MgBr2 [R-3m]
functional: ML-r²SCAN and r²SCAN+rVV10
static dielectric constant κ: 5.81

Cs₂TiF₆ [P3̄m1, #164]
functional: ML-r²SCAN
static dielectric constant κ: 7.3

Hg₃BeS₄ [P4̄3m, #215]
functional: ML-r²SCAN and r²SCAN+rVV10
static dielectric constant κ: 18.8

Ca₂CuPSe₅ [Pnma, #62]
functional: ML-r²SCAN+rVV10
static dielectric constant κ: 12.9

Ti(SeO4)2 [C2/m]
functional: ML-r²SCAN+rVV10 and HSE06
static dielectric constant κ: 16.4

ordered Sr₀.₂Ca₀.₈Se [C2/m, #12]
functional: ML-r²SCAN and r²SCAN+rVV10
static dielectric constant κ: 10.8

La₂MgRhO₆ [P2₁/c, #14]
functional: ML-PBEsol+U
static dielectric constant κ: 23.2

Cs₆Cu₃B₃As₄ [P4/m, #83]
functional: ML-r²SCAN and r²SCAN+rVV10
static dielectric constant κ: 8.6

Tm₂CuSi₄O₁₂ [P1̄, #2]
functional: ML-r²SCAN and HSE06
static dielectric constant κ: 7.1

La₄N₂Te₂S [P4̄2m, #111]
functional: ML-r²SCAN
static dielectric constant κ: 21.7

InWN₃ [C2/m, #12]
functional: ML-r²SCAN
static dielectric constant κ: 18.8

Ge₂HgSiS₄ [Pmn2₁, #31]
functional: ML-r²SCAN
static dielectric constant κ: 16.6